These calculated values have been blurred a little, so none is exact.

As for amorphous La0.6Ba0.4O1.3 on 4H-SiC (remark: a learned potential made the glass), the valence band offset Ev(4H-SiC) − Ev(La0.6Ba0.4O1.3) with approximate r²SCAN with hybrid band edges comes out at about 1.51 eV.
In the case of a NaCl-type ThP(100)/orthorhombic PbCl2(100) Schottky contact (remark: this method failed a lab check: a barrier's change between two metals on one substrate), the p-type Schottky barrier height from approximate r²SCAN+rVV10 with HSE06 band edges is about 2.91 eV.
Evaluating the p-type Schottky barrier height for the interface between Zr3Si and Al2O3 (remark: a learned potential made the glass; doubtful) with approximate r²SCAN with HSE06 band edges gives about 4.3 eV.
For a CrSi2-type NbGe2(10-10)/orthorhombic CaH2(100) Schottky contact (remark: this method failed a lab check: a barrier's change between two metals on one substrate), the p-type Schottky barrier height expected from approximate r²SCAN+rVV10 with HSE06 band edges is about 2.49 eV.
As for Hf2Au/BeTe(001) (remark: this method failed its lab check), the p-type Schottky barrier height with approximate r²SCAN with HSE06 band edges comes out at about 0.47 eV.
The short answer is that the approximate r²SCAN with HSE06 band edges p-type Schottky barrier height for Mo3Ge/diamond(111) (remark: this method failed its lab check) is about 0.9 eV.
